{"compound": "BaMgB4", "space_group": "Cmmm", "method": "ML-DFT (r2SCAN)", "room-temperature resistivity [μΩ cm]": 25}
{"compound": "Ag2Pd2Ni(001) surface", "space_group": "C2", "method": "ML-RPBE", "E_ads of OOH (RPBE) [eV]": 4.1}
{"compound": "a-(SiO2)0.883(B2O3)0.084(P2O5)0.034", "method": "ML-r2SCAN with HSE06's shift", "remark": "a learned potential made the glass; this method failed a lab check", "predicted optical band gap E_g from the Tauc plot [eV]": 8.1}
{"compound": "CuNaH6", "space_group": "R-3", "method": "ML-r2SCAN+rVV10", "predicted band gap E_g [eV]": 3.8}
{"compound": "PrNaTe2", "space_group": "Fd-3m", "system": "Te-site I", "method": "ML-r2SCAN+rVV10 with HSE06 band edges", "remark": "further charges may be stable; 4f levels left out", "(+/0) level relative to the valence band maximum [eV]": 1.6}
{"compound": "Sn4CdS5", "space_group": "I4", "method": "ML-DFT (r2SCAN)", "predicted band gap E_g [eV]": 0.5}
{"compound": "P5H4(012) surface", "space_group": "Pmma", "method": "ML-r2SCAN+rVV10", "surface energy [J m⁻²]": 0.2}
{"compound": "a-(ZnO)0.558(SnO2)0.426(Y2O3)0.015", "method": "ML-r2SCAN+rVV10", "remark": "a learned potential made the glass", "mass density ρ_m [g/cm^3]": 6.2}